Estimates, from a fitted model

# ML-estimated energy gap [eV]; ML-estimated melting point [K]; ML-estimated optical dielectric constant
ordered Zr₀.₅Hf₀.₅Se₂: 1.05 1607 9.4
Te₄PS₂: 1.24 590 10.6
K₂O₀.₆S₀.₄: 2.24 985 2.90
BaHoCsTe₃: 2.25 1540 5.6
Ga₀.₉₃₈In₀.₀₆₂As₀.₀₅Sb₀.₉₅: 0.64 928 14.4
Eu₂CN₂F₂: 2.41 1398 3.51
Mo₃Cs₂Se₃O₁₆: 3.18 915 3.96
Ga2Cu2S5: 1.96 1258 6.6
BiAgK₂Cl₆: 2.70 711 3.62
La₂K₂Sb₂Se₉: 1.48 1059 7.6
Al0.8Ga0.2DyO2: 2.60 1964 5.3
RbAuBr4O12: 2.78 504 3.61
La₄Ge₈As₆Se₂₅: 1.62 1000 8.7
Nb₄K₃H₃O₁₃: 3.73 1157 3.83
Ca4P2Se: 1.87 1810 6.9
TaScS₄: 1.37 1549 8.6
Mg₃Sb₁.₅₂Bi₀.₄₈: 0.38 1229 13.1
AgHgBi₀.₀₅As₀.₉₅O₃: 2.41 836 4.94
Ca₀.₈Zn₀.₂CN₂ [R3̄m]: 4.44 1411 3.38
K₂SrTa₁.₈₈Nb₀.₁₂O₇ [I4/mmm]: 3.72 1803 3.82
B15N: 1.75 2191 7.4
Co₃Yb₂F₁₅: 3.45 1023 2.43
H0.5Fe0.97Cd0.03O2: 1.71 1197 5.4
Na₀.₈K₀.₂PrTe₂: 2.01 1454 6.7
RbBi: 0.21 823 9.6
Cs₂SnBr₅.₇₂I₀.₂₈: 2.67 824 3.30
DyFe2Sb3Se7Cl4: 1.09 880 8.0
Cs₆SeI₄ [P4/mnc]: 3.84 893 3.15
BaGePdS₃: 2.00 1221 6.1
K0.25Rb0.75TlI3: 2.22 588 4.49
Cd₂PHO₅: 4.50 1260 3.09
FeI₁.₉₂F₀.₀₈: 4.51 851 4.80